B$_{27}$Eu$_{2}$H$_{36}$Sn (No. 2); ML-r2SCAN shifted to the HSE06 gap; predicted onset above band gap: 0.077 eV
Bi$_{3}$LaSe$_{6}$ (No. 11); ML-r2SCAN+rVV10 shifted to the HSE06 gap; predicted onset above band gap: 0.273 eV